Predictions of a model fitted to DFT for possibly hypothetical materials.

Formula	Symmetry	Method	Crystal binding energy relative to isolated atoms [eV atom⁻¹]
Sc6Ti6SeSN8	P-4m2	ML-DFT (r2SCAN)	6.24
Ga2OF4	Pc	ML-r2SCAN+rVV10	4.52